ML-HSE06 gives monoclinic K₂ZrSi₂O₇ (C2/c, monoclinic) an electronic polarisability of 15 Å³ per formula unit.

ML-r2SCAN gives monoclinic P₃O₄F (P2₁/c, monoclinic) a volume of 16 Å³/atom.

ML-r2SCAN gives orthorhombic AgLaSnS₄ (Imma, orthorhombic) a highest phonon frequency of 336 cm-1.

ML-r2SCAN with HSE06 band edges gives Mg2La on AlGaN2(10-10) (remark: this method failed a lab check) a hole barrier of 2.5 eV.

ML-r2SCAN predicts that monoclinic RbNaTlF₅ (C2/c, monoclinic) has a cohesive energy with spin-orbit coupling of 3.5 eV/atom.

ML-r2SCAN gives monoclinic Gd₂CdO₄ (C2/m, monoclinic) a refractive index of 2.1.

ML-HSE06, of the electrons alone, at long wavelengths gives rhombohedral Ge₃MoO₆ (R3, rhombohedral) a refractive index of 2.1.

ML-r2SCAN+U and HSE06 predicts that Sn(HSO4)2 (P21/c) has a total infrared intensity of 13235 km/mol.

ML-r2SCAN shifted to the HSE06 gap predicts that monoclinic Rb₂PdMo₈O₂₆ (C2/m, monoclinic) has an onset of direct absorption at 1 per μm of 2.8 eV.

ML-HSE06 predicts that a neutral S vacancy in LiCd2AlS4 (Cm) has a change of the net moment by a vacancy of 0.00 μB.

ML-r2SCAN+U gives cubic Ba₂CrNbO₆ (Fm-3m, cubic) a predicted band gap with spin-orbit coupling of 2.3 eV.

ML-r2SCAN+U gives orthorhombic CaW₂O₂(VO₄)₂ (Fddd, orthorhombic) a predicted band gap with spin-orbit coupling of 0.6 eV.